Learned estimates of DFT results for real and hypothetical materials (not first-principles results):

We ran ML-r²SCAN on Sr2PdMoO6 (strontium palladium molybdenum oxide) in C2/m, no. 12 and found that its predicted bandgap energy is 1.1 eV.
We ran ML-r²SCAN on Fe2Pd3Ru4 intermetallic in Cm, no. 8 and found that its predicted bandgap energy is 0.0 eV.